Estimates, from a fitted model

Columns: ML-estimated formation enthalpy [eV per atom]; ML-estimated modulus of compression [GPa]; ML-estimated Debye temperature θ_D [K]
LiIO2F2 (Cmcm), -1.5, 26.6, 260
Bi4 Ge1 O7, -1.4, 76, 260
full-Heusler Co₂TaSi, -0.50, 238, 380
B7 Lu2 Nb6, -0.76, 220, 610
CeFe₀.₉₂Ca₀.₀₈AsO, -2.0, 90, 310
magnesium selenate (MgSeO₄), -1.7, 62, 480
Cs6Mn2O5, -1.6, 30.2, 170
Ag1 F8 K1 Yb2 (No. 63), -3.5, 67, 300
H8 O8 Se1 Zn1, -1.1, 26.3, 330
Cl2 O7 Ti1, -0.79, 22.8, 310
SnAg, -0.01, 62, 190
Co₇.₄₂Mo₅.₅₈, -0.04, 241, 420
As1 Cr3, -0.25, 126, 430
Br1 Er1 O1, -3.3, 44.9, 230
Mg1 Na2 O2, -2.1, 75, 580
C2 Mg1 O6 Sr1, -2.4, 83, 490
HfAlZn2, -0.40, 110, 370
Si1 Zn4, 0.00, 82, 300
Cd1 Cl12 I2 Zr3, -1.8, 14.3, 160
H6 O7 Si2, -1.9, 27.0, 450
Ta₀.₀₅Hf₀.₉₅C₀.₉₈, -1.1, 249, 560
NaPr, 0.05, 17.4, 160
C1 Nd4 Se4, -1.9, 66, 250
Ag8 O6 Si1, -0.73, 84, 190